# Values estimated by a neural network for known or invented materials (not simulated directly)

ML-r2SCAN+rVV10 gives amorphous (SnO₂)₀.₇₈(ZnO)₀.₁₁(MgO)₀.₁₁ (remark: a learned potential made the glass) a formation energy of -1.83 eV atom⁻¹.
ML-r2SCAN+rVV10 gives amorphous (SnO₂)₀.₇₉₅(In₂O₃)₀.₁₁₄(Ga₂O₃)₀.₀₉ (remark: a learned potential made the glass) a formation energy of -1.78 eV atom⁻¹.
ML-r2SCAN+rVV10 predicts that amorphous As62Ge15Te23 (remark: a learned potential made the glass) has a formation energy of 0.11 eV atom⁻¹.
ML-r2SCAN+rVV10 predicts that amorphous Ga₃₇Ge₂₂Te₄₁ (remark: a learned potential made the glass) has a formation energy of -0.16 eV atom⁻¹.
ML-r2SCAN+rVV10 predicts that amorphous (HfO₂)₀.₈₀₉(Ta₂O₅)₀.₀₈₇(Al₂O₃)₀.₀₆₉(ZrO₂)₀.₀₃₅ (remark: a learned potential made the glass) has a formation energy of -3.56 eV atom⁻¹.
ML-r2SCAN+rVV10 predicts that amorphous Hf₂₈Si₂₄Te₂₂Se₂₆ (remark: a learned potential made the glass) has a formation energy of -0.67 eV atom⁻¹.
ML-r2SCAN+rVV10 predicts that amorphous Al₀.₇₂La₀.₂₈O₁.₀₅₄N₀.₂₉₇ (remark: a learned potential made the glass) has a formation energy of -2.92 eV atom⁻¹.
ML-r²SCAN predicts that amorphous Ca30Al38Mo32 (remark: a learned potential made the glass) has a formation energy of 0.08 eV atom⁻¹.
ML-r2SCAN+rVV10 gives amorphous Zr₉₄Si₆ (mass density 3.182 g cm⁻³) (remark: a learned potential made the glass) a formation energy of 0.22 eV atom⁻¹.
ML-r2SCAN+rVV10 predicts that amorphous Pd₃₅C₄₆H₁₉ (mass density 1.984 g cm⁻³) (remark: a learned potential made the glass) has a formation energy of 0.30 eV atom⁻¹.
ML-r2SCAN+rVV10 gives amorphous (ZnO)₀.₄₃(CaO)₀.₃₁(SrO)₀.₂₆ (remark: a learned potential made the glass) a formation energy of -2.38 eV atom⁻¹.
ML-r2SCAN+rVV10 gives amorphous Si54Al32N10P4 oxide (remark: a learned potential made the glass) a formation energy of -2.89 eV atom⁻¹.